Neural-network predictions for materials that may not exist (not simulated directly)

Calculations on gold containing dissolved nitrogen at 600 kelvin with ML-r2SCAN yield a grain boundary segregation free energy of -0.33 eV.
Calculations on the (112) surface of Cu28Mo7IrPd4 in I4/mmm with ML-r2SCAN yield a specific surface energy of 1.99 J m-2.
With ML-HSE06 on a learned potential's paths, we obtain for beryllium vacancy hopping in Be₃W₂O₉ (beryllium tungsten oxide) in C2/c (ion charge: 2, path: the easiest) a migration energy of 1.72 eV.
With ML-r²SCAN+rVV10 with HSE06 band edges, we obtain for tetragonal Ba₄As₂O (001) with a trigonal Nd₂O₂Se (011̄1) overlayer (remark: 4f levels left out) a valence band lineup (Nd₂O₂Se measured from Ba₄As₂O) of -1.27 eV.
With ML-HSE06, we obtain for the KLa(O₂)₂ (110) surface in P1̄ (from the bulk band edges) an ionization energy of 4.93 eV.
With ML-r2SCAN, we obtain for the (100) surface of PaV44 in I4/mmm a workfunction of 4.00 eV.
Calculations on monoclinic Zn₂V₂O₇ (110) with an orthorhombic YF₃ (010) overlayer with ML-r²SCAN+rVV10 with HSE06 band edges yield a valence band lineup (YF₃ measured from Zn₂V₂O₇) of -2.59 eV.
With ML-r2SCAN, we obtain for CuGa₃ intermetallic in R3̄m a plasma frequency ωp of 8.30 eV.